Estimates from a network trained on simulations for known or invented materials (not calculations).

ML-r2SCAN run on monoclinic Y8Ga3Ag8Rh intermetallic (space group C2/m) finished: shear modulus = 29.6 GPa
ML-r2SCAN+rVV10 with HSE06 band edges run on Sc2Si2O7(110)/RuAl(110) interface finished: electron Schottky barrier = 1.99 eV
ML-r2SCAN+rVV10 with HSE06 band edges run on Ba2AgSb (space group Fm-3m), N on Sb's site, in the growth that favours it most (remark: further charges may be stable) finished: formation energy (EF = Eg/2) = 2.18 eV
ML-HSE06 run on monoclinic In2Na2SiTe6 (space group Cc) finished: predicted band gap Eg = 2.00 eV
ML-HSE06 run on cubic PdIn2 intermetallic (space group Fm-3m) finished: predicted band gap Eg = 0.00 eV
ML-r2SCAN run on orthorhombic Dy2Ni3Mo5 intermetallic (space group Ibam), (001) face finished: work function = 3.35 eV
ML-r2SCAN run on hexagonal ThFe2B2 (thorium iron boride) (space group P6_3mc) finished: predicted band gap Eg = 0.00 eV
ML-HSE06 run on amorphous Si–Y–Al–Ti–O–N (28.1 at.% Si, 3.9 at.% Y, 2.1 at.% Al, 1.4 at.% Ti, 56.6 at.% O and 7.7 at.% N) (remark: a learned potential made the glass) finished: predicted energy gap including band tails = 4.14 eV
ML-r2SCAN+rVV10 run on tetragonal F2IrN4 (space group I4_1/a) finished: predicted band gap Eg = 1.60 eV
ML-HSE06 on a learned potential's paths run on orthorhombic GeS (space group Pnma), Ge diffusing interstitially, ion charge: 2, path: the easiest finished: migration energy ΔEm = 0.33 eV
ML-HSE06 run on monoclinic SrAl2O4 (strontium aluminum oxide) (space group P2_1/c), (10-1) face, from the bulk band edges finished: ionization energy = 7.64 eV
ML-r2SCAN+rVV10 run on tetragonal TeO2(110)/half-Heusler NdPdBi(110) (remark: this method failed a lab check) finished: work of separation = 1.67 J/m2
ML-r2SCAN with HSE06 band edges run on Pd5B2 on Si(111) (remark: this method failed a lab check) finished: electron Schottky barrier = 0.62 eV
ML-r2SCAN run on Ni host with I solute at T = 450 K finished: grain-boundary segregation free energy ΔG_seg = -1.35 eV
ML-HSE06 + spin-orbit coupling run on GaN/In0.375Al0.5Ga0.125N on GaN(0001) (remark: this method failed a lab check) finished: CBO (second layer − the first layer) = -0.52 eV
ML-r2SCAN+rVV10 with HSE06 band edges run on tetragonal MoO2(101)/cubic BaF2(111) Schottky contact, coincidence cell 2 (remark: this method failed a lab check) finished: electron Schottky barrier = 2.47 eV
ML-HSE06 run on amorphous GaSiTeSe (atomic ratio Ga:Si:Te:Se = 10:12:27:51) (remark: a learned potential made the glass) finished: predicted electronic band gap ignoring tail states = 1.77 eV
ML-r2SCAN with HSE06's shift run on amorphous Hf29Sb14Te57 (remark: a learned potential made the glass; this method failed a lab check) finished: predicted E_Tauc = 1.30 eV
ML-r2SCAN run on cubic ordered MgTe0.25Se0.75 (space group P-43m) finished: high-frequency dielectric constant ε∞ = 4.45
ML-r2SCAN+rVV10 run on orthorhombic In2Mg3S3Se3 (space group I222), neutral vacant In site, In-rich conditions finished: formation energy E_f = 4.50 eV
ML-r2SCAN run on Cu3GeO2(PO4)2 (space group P21/m), Cu and Ge on each other's sites, charge: 0 finished: antisite pair formation energy (nearby sites) = 2.48 eV
ML-r2SCAN+U run on triclinic Ca3FeMgO14RbSi4 (space group P1) (remark: without LO-TO splitting) finished: top zone-centre optical mode = 1052 1/cm
ML-r2SCAN+rVV10 with HSE06 band edges run on Pm-3m NdHg(100) on Fm-3m LiF(100) (remark: this method failed a lab check; 4f levels left out) finished: electron Schottky barrier = 3.91 eV
ML-r2SCAN+rVV10 run on orthorhombic KNaZnS2 (potassium sodium zinc sulfide) (space group Cmc2_1) finished: me* = 0.29 m_e